Estimated by a model fitted to DFT

{"formula": "P-6m2 TaN(10-10) on I4/mmm OsAl2(001)", "xc": "estimated r2SCAN+rVV10", "remark": "this method failed a lab check: work of separation", "work of separation [J/m²]": 2.39}